Machine-learning estimates, not calculations

formula, symmetry, system, theory, binding energy (positive if they attract) (N_O(0) + N_O(+2) → N_O–N_O(+2)) [eV]
monoclinic hafnia, "P2_1/c, monoclinic", nitrogen substitutional on oxygen adjacent to a nitrogen substitutional on oxygen, ML-estimated HSE06, 3.17